Estimated by a model fitted to DFT

- 3C-SiC, arsenic in place of one silicon atom next to beryllium on the silicon site: surrogate HSE06 binding energy (positive if they attract) (As_Si(+1) + Be_Si(-1) → As_Si–Be_Si(0)) 0.54 eV
- monoclinic HfO2 (P21/c), W occupying one Hf site paired with a single Li interstitial at nearest-neighbour distance: estimated HSE06 (remark: shallow levels aren't counted) -2/-3 level below the conduction band minimum 0.14 eV